Task: estimate the ML-HSE06 + spin-orbit coupling result for In0.1875Al0.125Ga0.6875As/ZnSe on CdS(001) (remark: this method failed a lab check).
Answer: CBM of ZnSe relative to In₀.₁₈₇₅Al₀.₁₂₅Ga₀.₆₈₇₅As 0.3 eV

Task: estimate the ML-r²SCAN+rVV10 result for LaMnAsO6 (P312).
Answer: effective mass of electrons 7 m0

Q: What does ML-r²SCAN give for amorphous SiO2/HfO2 with an oxide layer of 75% Th and 25% Zr (remark: a learned potential made the glass; this method failed a lab check; the HfO2 is largely crystalline)?
A: The threshold voltage shift is -0.33 V.

Task: estimate the ML-r²SCAN+rVV10 with HSE06 band edges result for ML WS₂ supported on Ru(101̄1) (remark: this method failed a lab check).
Answer: n-type barrier height 0.9 eV

Task: estimate the ML-GGA-PBEsol result for Li₅Cu₁₁Sb₆ (P4̄, no. 81).
Answer: bulk resistivity at room temperature 28 μΩ-cm

Task: estimate the ML-r²SCAN+rVV10 with HSE06 band edges result for the Pt₃Sn(111)/CaO(110) interface.
Answer: n-type barrier height 2.5 eV

Q: What does ML-r²SCAN give for K₂NiC₂ (P3̄m1, no. 164)?
A: The ε_inf is 6.1.

Task: estimate the ML-r²SCAN+rVV10 result for a-Sn–Te–Se (12 at.% Sn, 81 at.% Te and 7 at.% Se) (remark: a learned potential made the glass).
Answer: energy of formation 0.0 eV/atom

Task: estimate the ML-r²SCAN result for a-SiPLiOx (Si:P:Li = 65:28:7) (remark: a learned potential made the glass).
Answer: static dielectric constant 4.3

Task: estimate the ML-r²SCAN+rVV10 result for TlInI₄ (C2/m, no. 12).
Answer: effective mass of holes 0.9 m0

Q: What does an ML model of a dielectric-dependent hybrid + spin-orbit coupling give for KTaO₃/NaSbO₃, (001) orientation, at the in-plane lattice constant of BiSc₀.₇₅Lu₀.₂₅O₃ (remark: this method failed a lab check)?
A: The CBM of NaSbO₃ relative to KTaO₃ is -1.4 eV.

Task: estimate the ML-r²SCAN+rVV10 with HSE06 band edges result for the Au(001)/SnO(001) interface.
Answer: n-type barrier height -0.3 eV